{"compound": "Ir(100)/Cs2PbCl6(110) interface", "method": "ML-r2SCAN+rVV10", "remark": "this method failed a lab check", "work of separation (WoS) [J m⁻²]": 1.30}